Estimates, from a fitted model

For each compound: ML-estimated Debye temperature [kelvins]; ML-estimated bulk modulus K [GPa]; ML-estimated melting point [kelvin]
Tl(FeSe)2 = 167 38.5 1059
In0.89Ga0.11 = 121 43.6 392
Re2Ge2W = 320 251 1979
SrAl0.6N0.4Ge = 313 60 1378
GeNi3P = 356 177 1276
Ti2SmS = 319 96 1902
Nb0.916Pd0.05B1.95 = 829 292 3130
SrMnC = 320 61 1565
HfRuTiVZr = 289 141 1648
Zr5Pd3 = 232 127 1514
CrNi3As7 = 341 122 1171
Tl2MgC2O6 = 258 49.0 934
FePb = 206 58 1152
Mo5P1.93In1.07 (I4/mcm) = 378 216 1884
SrCu2As1.9Sb0.1 = 251 66 1285
I8SeSr2 = 119 15.0 650